glassy Si-Y-Ti-Al-O (cation ratio Si:Y:Ti:Al = 50:19:17:14); ML-r²SCAN (remark: a learned potential made the glass); low-frequency dielectric constant: 9
Rb3Ag6GeF16 (P63/m); ML-r²SCAN (remark: without LO-TO splitting); maximum zone-center phonon frequency (no LO-TO splitting): 579 1/cm
Na2SnO3 (Cmcm), at 300 K; ML-r2SCAN+U; phonon thermal conductivity of the isotopically pure crystal: 6 W/m-K
amorphous Si66Al34 oxynitride with 20% N; ML-r²SCAN (remark: a learned potential made the glass); low-frequency dielectric constant: 6.0
amorphous Hf54Zr30Si16 oxynitride with 31% N; ML-r²SCAN (remark: a learned potential made the glass); low-frequency dielectric constant: 21
amorphous La41As35Mg21Ga3 oxide; ML-r2SCAN+rVV10 (remark: a learned potential made the glass); mass density (ρ): 5.2 g/cc
Ba2CoO4 (Fd-3m); ML-r2SCAN+U; estimated band gap E_g: 1.6 eV
amorphous As28Se43Te29; ML-r2SCAN+rVV10 (remark: a learned potential made the glass); elastic modulus (E): 16 GPa
a-Hf2Y2O7 gate dielectric on Ga2AsP; ML-r2SCAN with hybrid band edges (remark: a learned potential made the glass; this method failed a lab check); conduction-band offset ΔE_c (barrier for electrons): 1.6 eV
Ba16ErAl7Pa8O48 (Fm-3m); ML-r²SCAN; rigidity modulus: 79 GPa
CuAlTe2 (I-42d); ML-r2SCAN+rVV10; mean linear CTE at 300 K: 8 10⁻⁶/K
Sr0.5Ca0.5SnO3/LaAl0.5Y0.5O3 on SrTiO3(001); an ML model of a dielectric-dependent hybrid+SOC (remark: this method failed a lab check); conduction-band offset (LaAl0.5Y0.5O3 minus Sr0.5Ca0.5SnO3): 2.6 eV
junction between CaHf0.5Ti0.5O3 and potassium niobate (substrate: BiInO3(001)); an ML model of a dielectric-dependent hybrid+SOC (remark: this method failed a lab check); conduction-band offset (KNbO3 minus CaHf0.5Ti0.5O3): -1.5 eV
(601) Sc8TeS3Br8 surface (C222); an ML model of the study of adsorption in HSE06 (starting from r2SCAN's structures); hydrogen adsorption energy calculated with the HSE06 hybrid functional: -0.3 eV
SrAcAl3O7 (Cmm2); ML-r2SCAN, quasi-harmonic to first order; average linear CTE at 300 K (r2SCAN): 7 10⁻⁶/K
glassy germanium-antimony-selenium-sulfur (16 at.% Ge, 26 at.% Sb, 42 at.% Se and 16 at.% S); ML-r2SCAN with HSE06's shift (remark: a learned potential made the glass; this method failed a lab check); estimated Tauc band gap: 1.4 eV
interface between titanium nitride (001) and pseudobrookite-type tantalum(V) nitride (110); ML-r2SCAN+rVV10 with HSE06 band edges; n-type barrier height: 0.2 eV
interface between zirconium(0001) and orthorhombic perovskite-type lanthanum indate (100); ML-r2SCAN+rVV10 (remark: this method failed a lab check); work of separation: 3.7 J m-2
ThPtTaS6 (P312); ML-HSE; estimated band gap E_g: 1.3 eV
Hf (P63/mmc), dilute-limit W incorporation; ML-r²SCAN; ΔH_sol (elemental solute reference): 1.4 eV
interface between nickel(001) and Al-terminated 211 MAX-type Ti2AlC(0001); ML-r2SCAN+rVV10 (remark: this method failed a lab check); work of separation: 4.6 J m-2
Pd3O4 (Pm-3n); ML-HSE; estimated band gap E_g: 0.0 eV
(100) K2Pb2Te3 surface (C2/c); ML-r2SCAN+rVV10; surface energy: 0.3 J m-2
GaAuSi3 (Cmmm); ML-r²SCAN; bulk modulus: 91 GPa